CoCaGeO4 [No. 91] | ML-r2SCAN+U | Young modulus 170 GPa
MgAgInSn [P-4m2] | ML-r²SCAN | elastic stiffness C13 46 GPa
amorphous K43Zr25Li18Si14 oxide | ML-r2SCAN+rVV10 (remark: a learned potential made the glass) | mean number of nearest neighbours around a cation 5.41
Y2PtP10 [Pbam] | ML-r²SCAN | R at λ = 550 nm 40.6 %
LaY(PO4)2 [I-4m2] | ML-r2SCAN shifted to the HSE06 gap | direct optical absorption onset E_onset at 10 μm⁻¹ 7.80 eV
Al4P3As [P-43m] | ML-HSE06 | optical index n 2.75
ordered TiFeGe0.5Si0.5 [No. 31] | ML-r²SCAN | energy of the lowest non-ferromagnetic order relative to the ferromagnetic state 7 meV per magnetic atom
As2SeO10Te2 [No. 15] | ML-HSE06 | predicted direct gap E_g,dir with spin-orbit coupling included 4.65 eV
TbBO3 [No. 205] | ML-r²SCAN | hole Fröhlich parameter α_h 6.1
Ba3Dy4O9 [R32] | ML-r²SCAN | Pugh ratio (K/G) 2.20
InPO4(010) (Cmcm) contacted by Co2FeSi(110) (Fm-3m) | ML-r2SCAN+rVV10 with HSE06 band edges (remark: this method failed a lab check) | φ_Bp 3.01 eV
Rh3Pt9Pd2In2 [No. 156] | ML-r²SCAN | longitudinal sound velocity 4.37 km/s
AlInSc2C [No. 123] | ML-r²SCAN | average sound velocity 4.67 km/s
TiRb2F6 [No. 186] | ML-r²SCAN | max. thickness-shear k² 0.1 %
SbNO3 [No. 161] | ML-r²SCAN | hole effective mass along the c axis 2.38 m₀
NiN2O6 [No. 164] | ML-r2SCAN+rVV10 shifted to the HSE06 gap | birefringence at 589 nm 0.27
CaSrSi [No. 62], (001) surface, from the bulk band edges | ML-HSE06 | EA 1.73 eV
Fr11Tl6Cl29 [C2/m] | ML-r2SCAN + spin-orbit coupling | spin splitting Δ_CB 0.0 meV
Ru2La3Ge7 [No. 65] | ML-r²SCAN | interband ε_2 averaged over 800–2500 nm 33.6
C14H13BrI2N2O2PtSe [No. 2] | ML-r2SCAN+rVV10 | predicted direct gap E_g,dir with spin-orbit coupling included 2.03 eV
SnTlRbS3 [No. 5] | ML-r²SCAN | r2SCAN band gap without spin-orbit coupling 2.27 eV
SiSbSe [P-1], at 300 K | ML-r2SCAN+rVV10 | phononic thermal diffusivity 3.49 mm²/s
Sn5Se4 [No. 121] | ML-r2SCAN+rVV10 | cohesive energy 3.41 eV/atom
ordered Ba1.5Sr1.5PbSe4 [No. 8] | ML-r2SCAN+rVV10 | mean atomic volume 32.4 Å³ per atom